Surrogate-model predictions for materials that may not exist (not first-principles results).

Calculations on R-3m Bi4Se3(0001) on a Pmn21 Cu2CdSiS4(110) substrate with ML-r2SCAN+rVV10 yield an interface dipole barrier of -0.3 eV.
Calculations on Pbam Ru5Si3(010) on Amm2 BaTiO3(100) with ML-r2SCAN+rVV10 yield an interface dipole barrier of 0.3 eV.